Estimates, from a fitted model

For each compound: ML-estimated shear modulus μ [gigapascals]; ML-estimated formation enthalpy [eV atom⁻¹]; ML-estimated total thermal conductivity [W/(m K)]; ML-estimated atomic volume Ω [Å³]
lead carbide (PbC): 52, 0.92, 33.5, 18.47
Ti2Ca3Al3Si2C: 55, -0.51, 2.97, 19.35
NaNd2Zn13: 45.6, -0.28, 23.1, 17.60
Ti2N2O: 90, -2.05, 7.7, 11.14
cesium manganese fluoride (CsMnF5): 8.6, -2.77, 1.12, 17.20
barium strontium fluoride (BaSrF4): 28.4, -4.20, 3.56, 17.98
strontium cadmium antimonide (Sr2CdSb2): 21.4, -0.90, 0.97, 33.1
LaAl6Cr2 intermetallic: 61, -0.29, 7.4, 17.33
P2Si2O: 32.5, -1.02, 11.2, 18.23
Sr2VI5O17: 20.1, -1.19, 0.99, 15.23
rubidium cadmium arsenide (RbCd3As3): 17.1, -0.30, 0.92, 27.1
Mg3Cu intermetallic: 25.7, -0.06, 90, 19.40
Sr3Si5Pd9: 41.5, -0.80, 19.3, 17.97
Fe5Cu6 intermetallic: 53, 0.10, 73, 12.07
Te0.08Se0.92: 10.9, 0.02, 0.96, 27.6
barium neodymium thulium oxide (Ba3Nd8Tm6O24): 69, -3.71, 1.55, 15.35